Estimates for ideal, clean interfaces

surrogate r2SCAN+rVV10 gives body-centered cubic Mo(110) grown on orthorhombic CoAsS(100) (remark: this method failed a lab check: work of separation) a work of interfacial separation of 3.2 J/m^2.
surrogate r2SCAN+rVV10 gives zircon-type ThSiO4(110) grown on trirutile-type Bi2MgO6(100) a work of interfacial separation of 2.1 J/m^2.
surrogate r2SCAN+rVV10 predicts that tetragonal Ba2ZnN2(110) grown on tetragonal MgH2(110) has a work of interfacial separation of 0.8 J/m^2.
surrogate r2SCAN+rVV10 gives rutile-type IrO2(110) grown on tetragonal CdAs2(110) (remark: this method failed a lab check: work of separation) a work of interfacial separation of 1 J/m^2.
surrogate r2SCAN+rVV10 predicts that β-Ta2N(0001) grown on cubic Cu3Au(100) has a work of interfacial separation of 4.7 J/m^2.
surrogate r2SCAN+rVV10 gives Zn(0001) on N-ended Ta2N(−12−11) (ε-Fe2N structure) (remark: this method has passed no lab check, and failed one on pairs that react) a work of separation (WoS) of 2.1 J/m^2.
surrogate r2SCAN+rVV10 predicts that hexagonal WC(11-20) grown on tetragonal Pd4Se(100) has a work of interfacial separation of 4.5 J/m^2.
surrogate r2SCAN+rVV10 predicts that pyrite-type PdAs2(110) grown on cubic HoTl(110) has a work of interfacial separation of 2.3 J/m^2.
surrogate r2SCAN+rVV10 predicts that Nb(110)/ZnO(11−20) (remark: this method failed a lab check: a work of adhesion's change between two substrates) has a work of separation (WoS) of 2.5 J/m^2.
surrogate r2SCAN+rVV10 gives Pmmn Cu3Ge(001) on Fm-3m TbAs(100) a work of interfacial separation of 1.5 J/m^2.
surrogate r2SCAN+rVV10 gives D8m W5Si3(100) grown on rhombohedral KHoS2(0001) (remark: this method failed a lab check: work of separation) a work of interfacial separation of 0.4 J/m^2.
surrogate r2SCAN+rVV10 predicts that W(110)/4H-type SiC(11−20) (remark: this method failed its lab check) has a work of separation (WoS) of 4.3 J/m^2.
surrogate r2SCAN+rVV10 gives cubic GaAs(110) grown on orthorhombic antiperovskite Ca3AsN(100) a work of interfacial separation of 0.6 J/m^2.
surrogate r2SCAN+rVV10 predicts that face-centered cubic Pt(100) grown on pyrite CuS2(100) has a work of interfacial separation of 2.4 J/m^2.
surrogate r2SCAN+rVV10 gives Pm-3n Nb3Au(111) on P-3m1 BaMg2P2(0001) (remark: this method failed a lab check: work of separation) a work of interfacial separation of 2.5 J/m^2.
surrogate r2SCAN+rVV10 gives cubic Mo3Si(110) grown on ε-Cu15Si4(110) a work of interfacial separation of 4.4 J/m^2.
surrogate r2SCAN+rVV10 predicts that Os(0001)/Al2SiO5(001) (remark: this method failed a lab check: a work of adhesion's change between two substrates) has a work of separation (WoS) of 1.2 J/m^2.
surrogate r2SCAN+rVV10 gives trigonal Ag2F(10-10) grown on B2 PrCd(100) a work of interfacial separation of 3.1 J/m^2.
surrogate r2SCAN+rVV10 predicts that hexagonal Cr2AlC(0001) grown on α-GaF3(10-14) (remark: this method failed a lab check: work of separation) has a work of interfacial separation of 2 J/m^2.
surrogate r2SCAN+rVV10 gives cubic Laves phase YNi2(110) grown on cubic BAs(110) (remark: this method failed a lab check: work of separation) a work of interfacial separation of 3.2 J/m^2.
surrogate r2SCAN+rVV10 predicts that cubic FeNi3(110) grown on cubic VH2(110) has a work of interfacial separation of 3.8 J/m^2.
surrogate r2SCAN+rVV10 gives P63mc ZnO(11-20) on Cm AlGa3N4(010) [wurtzite (11-20)] a work of interfacial separation of 3.7 J/m^2.
surrogate r2SCAN+rVV10 predicts that cubic ZrB12(111) grown on cubic Si(100) (remark: this method failed a lab check: work of separation) has a work of interfacial separation of 3.1 J/m^2.
surrogate r2SCAN+rVV10 predicts that Pnma SrRuO3(010) on P21/m HfTe3(001) has a work of interfacial separation of 0.9 J/m^2.